Ca3Ge4TeAs6P2 [P-1]
functional: ML-r2SCAN+rVV10
mean linear CTE at 300 K: 11.1 ×10⁻⁶ K⁻¹

yttrium platinum silicide (YPtSi3) [Cmmm]
functional: ML-r2SCAN, quasi-harmonic to first order
average linear CTE at 300 K (r2SCAN): 8.8 ×10⁻⁶ K⁻¹

In2TeSe2 [I41md]
functional: ML-r2SCAN+rVV10
mean linear CTE at 300 K: 8.5 ×10⁻⁶ K⁻¹

lithium protactinium sulfide (Li4PaS4) [C2/m]
functional: ML-r2SCAN+rVV10, quasi-harmonic to first order
average linear CTE at 300 K (r2SCAN): 17.7 ×10⁻⁶ K⁻¹

Ti6BSb2 [P-62m]
functional: ML-r2SCAN, quasi-harmonic to first order
average linear CTE at 300 K (r2SCAN): 8.7 ×10⁻⁶ K⁻¹

AlTi2Co2CuBiSn2 [P3m1]
functional: ML-r2SCAN, quasi-harmonic to first order
average linear CTE at 300 K (r2SCAN): 10.3 ×10⁻⁶ K⁻¹

SrNiTe [P213]
functional: ML-r2SCAN
mean linear CTE at 300 K: 15.0 ×10⁻⁶ K⁻¹

MgSc2ZnB2O8 [P21]
functional: ML-r2SCAN, quasi-harmonic to first order
average linear CTE at 300 K (r2SCAN): 6.6 ×10⁻⁶ K⁻¹

BaInF5 [P212121]
functional: ML-r2SCAN, quasi-harmonic to first order
average linear CTE at 300 K (r2SCAN): 19.4 ×10⁻⁶ K⁻¹

Ni2NbSb [Cmcm]
functional: ML-r2SCAN, quasi-harmonic to first order
average linear CTE at 300 K (r2SCAN): 10.7 ×10⁻⁶ K⁻¹

LiNiAl3 intermetallic [Cmcm]
functional: ML-r2SCAN+rVV10, quasi-harmonic to first order
average linear CTE at 300 K (r2SCAN): 14.2 ×10⁻⁶ K⁻¹

Ho [P63/mmc]
functional: ML-r2SCAN
mean linear CTE at 300 K: 9.3 ×10⁻⁶ K⁻¹